Surrogate-model predictions

compound; case; theory; charge-neutral pair binding energy [eV]
monoclinic HfO2; nearest-neighbor pair of Y in place of one Hf atom and P at an O site; surrogate HSE06; 2.59